Estimated by a model fitted to DFT

[surrogate HSE06] baddeleyite-type HfO2, Nb_Hf substitution next to substitutional Nb on the Hf sublattice (remark: shallow levels aren't counted): transition level above valence band (+1/0) = 3.73 eV